Estimated by a model fitted to DFT

ML-r²SCAN+rVV10 run on Pm-3m LiTl(110) on Pm-3m CoAl(111) finished: work of separation = 2.45 J/m²
ML-r²SCAN+rVV10 run on AuSn(10-11) [P6_3/mmc]/GaSb(100) [F-43m] (remark: this method failed a lab check: work of separation) finished: work of separation = 1.16 J/m²
ML-r²SCAN+rVV10 run on BeSiN2(010) [Pna2_1]/GeO2(01-11) [P3_121] finished: work of separation = 1.69 J/m²
ML-r²SCAN+rVV10 run on I4/mmm OsAl2(001) on P212121 ZnO2H2(010) finished: work of separation = 1.7 J/m²
ML-r²SCAN+rVV10 run on CoB(001) [Pnma]/NaErS2(10-14) [R-3m] (remark: this method failed a lab check: work of separation) finished: work of separation = 1.27 J/m²
ML-r²SCAN+rVV10 run on Fm-3m NiSi2(110) on I4/mcm Ir3Si(101) finished: work of separation = 3.92 J/m²
ML-r²SCAN+rVV10 run on SiTe2(0001) [P-3m1]/Ta2C(0001) [P-3m1] finished: work of separation = 2.95 J/m²
ML-r²SCAN+rVV10 run on NiSi(011) [Pnma]/C(100) [Fd-3m] (remark: this method failed a lab check: work of separation) finished: work of separation = 3.29 J/m²